Machine-learning estimates, not calculations

formula	system	method	association energy for Fermi level at the host's own trapped hole's level (> 0 is attractive) [eV]
m-hafnia	Na–Zr defect pair (Na_{i}–Zr_{Hf})	ML-predicted HSE06	0.04